# Learned estimates of DFT results for materials that may not exist

Crystal  Space group  Case  Functional  Remark  Result
Ru-In-Bi compound Ru<sub>2</sub>InBi  P4/mmm  -  ML-r2SCAN  -  estimated band gap 0.00 eV
amorphous Ge<sub>36</sub>Ga<sub>39</sub>Te<sub>25</sub>  -  -  ML-r2SCAN+rVV10  a learned potential made the glass  formation energy -0.03 eV/atom
cerium thorium oxide CeTh<sub>7</sub>O<sub>16</sub>  Fmmm  cerium diffusion via vacancies, ion charge: 2, path: the easiest  ML-HSE06 on a learned potential's paths  -  migration barrier 3.20 eV
silver niobium sulfide Ag<sub>3</sub>NbS<sub>4</sub>  P-43m  nitrogen atom occupying a sulfur lattice site (N<sub>S</sub>)  ML-r2SCAN+rVV10 with HSE06 band edges  further charges may be stable  transition level above valence band (0/-1) 0.76 eV
C<sub>14</sub>H<sub>14</sub>B<sub>2</sub>BaN<sub>2</sub>O<sub>8</sub>S<sub>4</sub>  P-1  -  ML-r2SCAN+rVV10  -  energy of formation -0.63 eV per atom
cesium silver gallium chloride Cs<sub>2</sub>AgGaCl<sub>6</sub>  Fm-3m  (111)-oriented surface  ML-r2SCAN+rVV10  -  surface energy 0.31 J/m²
In<sub>0.375</sub>Ga<sub>0.625</sub>As<sub>0.0625</sub>Sb<sub>0.9375</sub>/Hg<sub>0.375</sub>Mg<sub>0.625</sub>S<sub>0.625</sub>Se<sub>0.375</sub> grown on In<sub>0.125</sub>Al<sub>0.875</sub>Sb(001)  -  -  ML-HSE06+SOC  this method failed a lab check  electron barrier from the first layer into the second -0.19 eV
Cr contact to Si(110), with P segregated at the interface  -  -  ML-r2SCAN with HSE06 band edges  this method failed a lab check  electron barrier 0.41 eV
amorphous Co<sub>65</sub>Fe<sub>31</sub>Nb<sub>4</sub>  -  -  ML-r2SCAN  a learned potential made the glass  formation energy 0.07 eV/atom
amorphous 26.6In<sub>2</sub>O<sub>3</sub>–51.9ZnO–21.5SnO<sub>2</sub> (mol%)  -  -  ML-r2SCAN+rVV10  a learned potential made the glass  formation energy -1.69 eV/atom
B<sub>8</sub>CaO<sub>16</sub>Sr<sub>3</sub>  P-1  -  ML-HSE06  -  estimated band gap 6.94 eV
BaSrV2O6  Cmc21  (010) surface  ML-RPBE  -  adsorption energy of O by RPBE 0.81 eV
ZrRu contact to β-Ga<sub>2</sub>O<sub>3</sub>(100)  -  -  ML-r2SCAN  -  interface energy -2.05 J/m²
Ag-Ni-Ir-In compound Ag<sub>4</sub>NiIrIn<sub>2</sub>  P-6m2  -  ML-r2SCAN  -  shear modulus 32.5 GPa
titanium chromium germanide TiCr<sub>6</sub>Ge<sub>6</sub>  P6/mmm  (10-13)-oriented surface  ML-r2SCAN  -  work function 4.45 eV
In<sub>0.1875</sub>Al<sub>0.8125</sub>As<sub>0.6875</sub>P<sub>0.3125</sub>/AlP<sub>0.5</sub>As<sub>0.5</sub> grown on GaP(110)  -  -  ML-HSE06+SOC  this method failed a lab check  hole barrier from the first layer into the second 0.36 eV
amorphous As25Sb64Se11  -  -  an ML model of a learned potential  -  density 5.74 g/cm³
Hg0.375Mg0.625Se/In0.875Ga0.125As0.5625P0.4375 on InP(001)  -  -  ML-HSE06+SOC  this method failed a lab check  hole barrier from the first layer into the second -0.76 eV
amorphous Sb<sub>15</sub>Ge<sub>9</sub>Se<sub>65</sub>Te<sub>11</sub>  -  -  ML-r2SCAN+rVV10  a learned potential made the glass  formation energy -0.09 eV/atom
BaAuInS3  Cmcm  -  ML-r2SCAN+rVV10  -  bulk modulus 58 GPa
I-42d MgGeAs2(001) on Pa-3 PtP2(100)  -  -  ML-r2SCAN+rVV10 with HSE06 band edges  -  valence offset (film less substrate) 0.15 eV
zirconium tin carbide  P6<sub>3</sub>/mmc  -  ML-PBEsol+SOC  -  resistivity at 300 K 16.2 μΩ cm
barium indium silicide Ba<sub>2</sub>InSi  Amm2  -  ML-r2SCAN  -  energy of formation -0.51 eV per atom
Mo(100) (Im-3m)/TlErS<sub>2</sub>(0001) (R-3m) Schottky contact, lattice match 2  -  -  ML-r2SCAN+rVV10 with HSE06 band edges  this method failed a lab check; 4f levels left out  electron barrier 0.64 eV
barium sulfite (31-1)  Cc  -  ML-r2SCAN  -  surface energy 0.40 J/m²
vanadium nickel boride V<sub>3</sub>NiB<sub>3</sub>  Cmcm  (130)-oriented surface  ML-RPBE  -  adsorption energy of OH by RPBE -1.30 eV
Sc<sub>2</sub>Se<sub>3</sub>(001) (Fddd)/YMg(100) (Pm-3m), lattice match 3  -  -  ML-r2SCAN+rVV10  this method failed a lab check  work of separation 1.90 J/m²
Sc-Pd-Ni-Be compound Sc<sub>4</sub>Pd<sub>2</sub>NiBe  R-3m  -  ML-r2SCAN  -  shear modulus 40.2 GPa
FN<sub>3</sub>P<sub>2</sub>  P2<sub>1</sub>/m  -  ML-r2SCAN  -  electronic permittivity by r2SCAN 3.30
GeSb<sub>2</sub>Te<sub>4</sub>  C2/m  -  ML-r2SCAN+rVV10  -  mean lattice thermal conductivity with one isotope of each element at 300 K by the Boltzmann equation in r2SCAN 1.02 W/(m K)
Ba<sub>2</sub>GaSi<sub>6</sub>Sn  C2/m  -  ML-r2SCAN  -  plasma frequency 3.52 eV
MgV<sub>2</sub>O<sub>6</sub>(001) (C2/m)/Bi<sub>2</sub>Se<sub>3</sub>(0001) (R-3m) junction  -  -  ML-r2SCAN+rVV10 with HSE06 band edges  -  valence offset (film less substrate) -2.07 eV